Estimates for ideal, clean interfaces

Pmc21 ScAlN2 (110) [wurtzite (10-10)]/P42/mnm MnF2 (110); surrogate r²SCAN+rVV10; work per unit area to separate the interface into two free surfaces: 1.6 J m-2
Cu3Au(111) on NbC(110) (rock salt structure); surrogate r²SCAN+rVV10 (remark: this method has passed no lab check, and failed one on pairs that react); reversible work per unit area to separate the interface into two free surfaces: 3.3 J m-2
Pnma SrNbO3 (010)/P4/nmm HfSiS (001); surrogate r²SCAN+rVV10; work per unit area to separate the interface into two free surfaces: 1.2 J m-2
P21212 Pd7Se4 (010)/Pm-3m CoAl (111); surrogate r²SCAN+rVV10; work per unit area to separate the interface into two free surfaces: 3.5 J m-2
F-43m YNiSb(100) on P63/mmc BaAgP(10-10); surrogate r²SCAN+rVV10; work per unit area to separate the interface into two free surfaces: 1.4 J m-2
Fm-3m Co2MnGe (110)/Im-3m Nb (111); surrogate r²SCAN+rVV10; work per unit area to separate the interface into two free surfaces: 4.2 J m-2
P4/mmm NbRu (101)/P6/mmm ZrB2 (0001); surrogate r²SCAN+rVV10; work per unit area to separate the interface into two free surfaces: 5.5 J m-2
Pm-3m TmMg(100) on R-3m B6O(01-12); surrogate r²SCAN+rVV10 (remark: this method failed a lab check: work of separation); work per unit area to separate the interface into two free surfaces: 3.9 J m-2
C2/c Cu6Sn5 (100)/Fm-3m Co (100); surrogate r²SCAN+rVV10; work per unit area to separate the interface into two free surfaces: 3 J m-2
P63/mcm Y5Ge3(10-10) on Pm-3m BaNbO3(100); surrogate r²SCAN+rVV10; work per unit area to separate the interface into two free surfaces: 2.3 J m-2
P63/mmc Sr(0001) on Pm-3n Nb3Au(111); surrogate r²SCAN+rVV10; work per unit area to separate the interface into two free surfaces: 2.2 J m-2
I4/mcm CuAl2 (110)/Pm-3m ScPd3 (111); surrogate r²SCAN+rVV10; work per unit area to separate the interface into two free surfaces: 3.5 J m-2
I-4 ZnGa2Se4(100) on I-42d ZnGeAs2(100); surrogate r²SCAN+rVV10; work per unit area to separate the interface into two free surfaces: 0.8 J m-2
P63/mmc Zr (0001)/Pnma NdScO3 (100); surrogate r²SCAN+rVV10 (remark: this method failed a lab check: work of separation); work per unit area to separate the interface into two free surfaces: 2.3 J m-2
R-3m As(0001) on Immm RbO(011); surrogate r²SCAN+rVV10 (remark: this method failed a lab check: work of separation); work per unit area to separate the interface into two free surfaces: 0.3 J m-2
Pd (111)–Al-ended 211 MAX-structured Ta2AlC (0001) interface; surrogate r²SCAN+rVV10 (remark: this method has passed no lab check, and failed one on pairs that react); reversible work per unit area to separate the interface into two free surfaces: 4.9 J m-2